Surrogate-model predictions

t-HfO₂(100) on a 1:2 ordered perovskite Ba₃MgNb₂O₉(112̄0) substrate | ML-predicted r2SCAN+rVV10 | work of separation: 1.78 J/m²
cubic TiW(100) [bcc (100)] on a tetragonal ZrS(001) substrate | ML-predicted r2SCAN+rVV10 | work of separation: 2.34 J/m²
CsCl-type TiTc(111) on a bcc Cs(111) substrate | ML-predicted r2SCAN+rVV10 | work of separation: 0.94 J/m²
I4/m Zr5Te4(110) on Pm-3m TbMg(100) | ML-predicted r2SCAN+rVV10 | work of separation: 1.81 J/m²
cubic Yb(100) on a hexagonal TaSi₂(101̄1) substrate | ML-predicted r2SCAN+rVV10 | work of separation: 2.36 J/m²
tetragonal Pd₄S(100) on a face-centered cubic Au(111) substrate | ML-predicted r2SCAN+rVV10 | work of separation: 2.89 J/m²
monoclinic XeF₃(101̄) on a cubic PbS(111) substrate | ML-predicted r2SCAN+rVV10 | work of separation: 1.16 J/m²
Fm-3m Th(111) on Cmm2 V2MoO8(010) | ML-predicted r2SCAN+rVV10 (remark: this method failed a lab check: work of separation) | work of separation: 4.2 J/m²
full-Heusler Co₂FeSi(111) on an orthorhombic RuB₂(100) substrate | ML-predicted r2SCAN+rVV10 | work of separation: 4.51 J/m²
cubic Mg₂Ge(110) on a cubic RbBr(100) substrate | ML-predicted r2SCAN+rVV10 | work of separation: 0.33 J/m²
body-centered cubic Li(110) on a bixbyite Dy₂O₃(110) substrate | ML-predicted r2SCAN+rVV10 (remark: this method failed a lab check: work of separation) | work of separation: 1.46 J/m²
Fd-3m PrMg2(110) on Fd-3m La2Hf2O7(110) | ML-predicted r2SCAN+rVV10 (remark: this method failed a lab check: work of separation) | work of separation: 1.06 J/m²
TiSi(110)/Sb(0001) interface | ML-predicted r2SCAN+rVV10 (remark: this method has passed no lab check, and failed one on pairs that react) | work of separation: 0.94 J/m²
tetragonal Ti₃Ge(110) on a cubic Laves phase MgCu₂(111) substrate | ML-predicted r2SCAN+rVV10 | work of separation: 2.95 J/m²
Pm-3m AuZn(110) on Imma Zn2SnO4(100) [spinel (110)] | ML-predicted r2SCAN+rVV10 (remark: this method failed a lab check: work of separation) | work of separation: 1.64 J/m²
Cmcm Pd3S(001) on R3m MoS2(0001) | ML-predicted r2SCAN+rVV10 (remark: this method failed a lab check: work of separation) | work of separation: 1.04 J/m²
γ-Ni(100) on an A15 Cr₃Si(100) substrate | ML-predicted r2SCAN+rVV10 | work of separation: 4.76 J/m²
Fd-3m YPt2(111) on Pm-3m NbRh3(111) | ML-predicted r2SCAN+rVV10 | work of separation: 4.23 J/m²
tetragonal NbP(001) on a tetragonal AlInAs₂(100) [zincblende (110)] substrate | ML-predicted r2SCAN+rVV10 (remark: this method failed a lab check: work of separation) | work of separation: 2.72 J/m²
P-62m Pt2Ge(11-21) on I-4 Ti3Ge(101) | ML-predicted r2SCAN+rVV10 | work of separation: 4.25 J/m²
P63/mmc Zn(10-10) on Pmmn Cu3Al(021) | ML-predicted r2SCAN+rVV10 | work of separation: 2.3 J/m²
hexagonal CdSe(0001)A on a hexagonal Li₃As(101̄0) substrate | ML-predicted r2SCAN+rVV10 | work of separation: 1.05 J/m²
orthorhombic ZrGe₂(010) on a TiAl3-type NbGa₃(101) substrate | ML-predicted r2SCAN+rVV10 | work of separation: 2.78 J/m²
cubic CaO(100) on an orthorhombic BaBr₂(100) substrate | ML-predicted r2SCAN+rVV10 | work of separation: 0.29 J/m²
NiSi(210)/Rh(111) interface | ML-predicted r2SCAN+rVV10 (remark: this method has passed no lab check, and failed one on pairs that react) | work of separation: 4.21 J/m²
hexagonal Mo₂GaC(101̄0) on a chalcopyrite AgInTe₂(110) substrate | ML-predicted r2SCAN+rVV10 (remark: this method failed a lab check: work of separation) | work of separation: 1.02 J/m²
orthorhombic Zn₂SnO₄(001) [spinel (100)] on an orthorhombic Ca₂SnO₄(010) substrate | ML-predicted r2SCAN+rVV10 | work of separation: 3 J/m²
anti-ThCr2Si2-type Gd₂BiO₂(001) on a tetragonal Ga₂AsP(100) [zincblende (110)] substrate | ML-predicted r2SCAN+rVV10 (remark: this method failed a lab check: work of separation) | work of separation: 1.88 J/m²
hexagonal Ti₂AlC(0001) on a body-centered cubic Nb(111) substrate | ML-predicted r2SCAN+rVV10 | work of separation: 3.86 J/m²
Fm-3m Pb(100) on Fm-3m La(100) | ML-predicted r2SCAN+rVV10 | work of separation: 1.83 J/m²
hexagonal Zr₅Al₃C(101̄0) on a tetragonal Sn(100) substrate | ML-predicted r2SCAN+rVV10 | work of separation: 2.26 J/m²
Pm-3m TmMg(110) on R-3c LaCuO3(11-20) | ML-predicted r2SCAN+rVV10 | work of separation: 7.09 J/m²